# Machine-learning estimates for real and hypothetical materials (not calculations)

[ML-r²SCAN] La31Mn2V7Cr8 [P6/mmm]: hyperbolic bandwidth = 0.000 eV
[ML-r²SCAN+rVV10] hexagonal Y6TiTe2 [No. 189]: hyperbolic bandwidth = 0.000 eV
[ML-r²SCAN] tetragonal Ba12YCu3Pd2Pt [No. 115]: hyperbolic bandwidth = 0.000 eV
[ML-r²SCAN] orthorhombic SrRhCd2 [No. 63]: hyperbolic bandwidth = 0.000 eV